Estimated by a model fitted to DFT

{"formula": "monoclinic hafnium dioxide", "case": "(La(Hf) + V(Hf)) complex", "xc": "ML-predicted HSE06 hybrid DFT", "remark": "shallow levels aren't counted", "(-1/-3) thermodynamic transition level below the conduction band edge [eV]": 3.55}
{"formula": "4H-carborundum", "case": "(B(Si) + Bi(Si)) complex", "xc": "surrogate HSE06 hybrid DFT", "Eb (energy cost of separating the pair) for B(Si)[-1] + Bi(Si)[+1] → (B(Si)–Bi(Si))[0] [eV]": 0.75}
{"formula": "β-gallia", "case": "Cd(i) diffusion, +2 charge state", "xc": "ML-HSE06 hybrid DFT", "migration barrier [eV]": 0.64}
{"formula": "θ-aluminium oxide", "case": "diffusion of the Cd(Al)-V(Al) complex, -4 charge state", "xc": "surrogate HSE06 hybrid DFT", "migration barrier [eV]": 2.42}